Ca₄V₆AgO₁₈ [P1]
functional: ML-r2SCAN+U
average electron effective mass: 8.4 m_0

Li2TaN2F [P-3m1]
functional: ML-r²SCAN
average electron effective mass: 0.60 m_0

RbTlMnBr₄ [P2₁/m]
functional: ML-r2SCAN+U+rVV10
average electron effective mass: 0.94 m_0

Ba6As3P [P21/c]
functional: ML-r2SCAN+rVV10
average electron effective mass: 0.30 m_0

LaBiPdS₅ [P-1]
functional: ML-r2SCAN+rVV10
average electron effective mass: 0.66 m_0

CsP₄F₁₃ [I-4]
functional: ML-r²SCAN
average electron effective mass: 3.1 m_0

C14H30Ge8O4V [P-1]
functional: ML-r2SCAN+rVV10
average electron effective mass: 6.5 m_0

Rb₃TlBr₆ [Cm]
functional: ML-r2SCAN+rVV10
average electron effective mass: 0.87 m_0

CsAmB12H14 [P31m]
functional: ML-r²SCAN
average electron effective mass: 4.9 m_0

Bi₂RhS₄Cl [C2/m]
functional: ML-r2SCAN+rVV10
average electron effective mass: 0.44 m_0

KGa₃S₅ [P2₁/c]
functional: ML-r2SCAN+rVV10
average electron effective mass: 0.40 m_0

C8H12N8O5 [P-1]
functional: ML-r²SCAN
average electron effective mass: 8.1 m_0

GeSBr₂ [Pnna]
functional: ML-r2SCAN+rVV10
average electron effective mass: 0.73 m_0

Rb₁₀Tl₅Te₆BrF₂ [R-3m]
functional: ML-r2SCAN+rVV10
average electron effective mass: 0.50 m_0

MnCrTi₃(AsO₄)₆ [P1]
functional: ML-r2SCAN+U
average electron effective mass: 17.4 m_0

CuSrPtO₄ [Imma]
functional: ML-r²SCAN
average electron effective mass: 3.9 m_0

K₂MnSnCl₆ [C2/c]
functional: ML-r2SCAN+U+rVV10
average electron effective mass: 1.45 m_0

Y₂W₂O₇(SeO₃)₂ [P-1]
functional: ML-r²SCAN
average electron effective mass: 6.1 m_0

CsH₂Br₃ [P2₁2₁2₁]
functional: ML-r²SCAN
average electron effective mass: 0.43 m_0

Ba₃Ni₅In₂O₁₁ [F-43m]
functional: ML-r²SCAN
average electron effective mass: 0.48 m_0

LaBiZnO₄ [C2/c]
functional: ML-r2SCAN+rVV10
average electron effective mass: 0.87 m_0

Mg₅Zn₃WSi₃O₁₇ [P-1]
functional: ML-r²SCAN
average electron effective mass: 3.5 m_0

SrHgSnS₄ [Ama2]
functional: ML-r²SCAN
average electron effective mass: 0.40 m_0

SbMnO3 [P-1]
functional: ML-r2SCAN+U
average electron effective mass: 1.29 m_0

RbBaZrNbO₆ [P4/nmm]
functional: ML-r2SCAN+U
average electron effective mass: 0.54 m_0

YbZnCo₃O₈ [Ima2]
functional: ML-r2SCAN+U+rVV10
average electron effective mass: 26.6 m_0

MgIn₂Po₄ [I-4]
functional: ML-r2SCAN+rVV10
average electron effective mass: 0.073 m_0

LuZnAsO [P4/nmm]
functional: ML-r²SCAN
average electron effective mass: 0.55 m_0

C₃H₉Br₃Sb₂ [P2₁/c]
functional: ML-r2SCAN+rVV10
average electron effective mass: 1.19 m_0

Mn₄ZnSiP₂O₁₆ [C2/m]
functional: ML-r2SCAN+U
average electron effective mass: 2.48 m_0

RuH₂F₆ [C2/c]
functional: ML-r2SCAN+rVV10
average electron effective mass: 39 m_0

AgZnAlO₃ [R3m]
functional: ML-r²SCAN
average electron effective mass: 0.39 m_0